Estimated by a model fitted to DFT

Calculations on Pd migration by the interstitial mechanism in HfO2 (space group P21/c) (monoclinic, charge 0) with ML-predicted DFT-r2SCAN yield a migration barrier of 2.32 eV. With surrogate DFT-HSE06, we obtain for a Ba(In)-W(In) pair in bixbyite indium oxide a binding energy Eb (Ba(In)′ + W(In)^{•••} → (Ba(In)–W(In))^{••}, positive means attraction) of 1.31 eV. With ML-DFT-r2SCAN, we obtain for V(Zr)-mediated Mg(Zr) diffusion in tetragonal zirconia (space group P4_2/nmc) (tetragonal, charge state -6) a migration barrier of 2.68 eV. With ML-predicted DFT-HSE06, we obtain for Zn on C's site next to interstitial F in 4H-SiC (space group P63mc) a binding energy Eb (Zn(C)^{•} + F(i)^{•} → (Zn(C)–F(i))^{••}, positive means attraction) of 1.52 eV. With surrogate DFT-HSE06, we obtain for a Li(Ga)-Na(i) pair in β-gallium oxide (space group C2/m) a binding energy Eb (Li(Ga)^{•} + Na(i)^{•} → (Li(Ga)–Na(i))^{••}, positive means attraction) of 0.28 eV. With surrogate DFT-HSE06, we obtain for a P(O)-S(O) pair in quartz (silica) (space group P3_221) a binding energy Eb (neutral pair from neutral constituents, positive means attraction) of 0.56 eV. Calculations on an As(O)-Na(i) pair in monoclinic HZO (space group Pc) (compositionally ordered alloy) with ML-estimated DFT-HSE06 yield a binding energy Eb (As(O)^{•••} + Na(i)^{•} → (As(O)–Na(i))^{••••}, positive means attraction) of -0.14 eV. With ML-predicted DFT-HSE06, we obtain for a Hf(In)-Sc(In) pair in monoclinic IGZO (space group P2/m) (compositionally ordered alloy) a binding energy Eb (Hf(In)^{•} + Sc(In)^{×} → (Hf(In)–Sc(In))^{•}, positive means attraction) of 0.14 eV. With ML-predicted DFT-HSE06, we obtain for a Ge(Al)-F(i) pair in corundum (alumina) a binding energy Eb (Ge(Al)′ + F(i)′ → (Ge(Al)–F(i))′′, positive means attraction) of 0.08 eV.